Estimates for ideal, clean interfaces

Within ML-r²SCAN+rVV10, hexagonal LaCu2 (10-11) on cubic AlP (100) (remark: this method failed a lab check: work of separation) is found to have a separation work of 2.06 J m⁻². Within ML-r²SCAN+rVV10, cubic Ni3Si (100) on tetragonal AlInAs2 (100) [zincblende (110)] (remark: this method failed a lab check: work of separation) is found to have a separation work of 3.15 J m⁻². hexagonal YSi2 (10-11) on cubic Au (100) was studied in ML-r²SCAN+rVV10, where its separation work equals 2.21 J m⁻². Fd-3m ZrMo2(110) on Fm-3m Be2C(111) was studied in ML-r²SCAN+rVV10 (remark: this method failed a lab check: work of separation), where its separation work equals 2.42 J m⁻².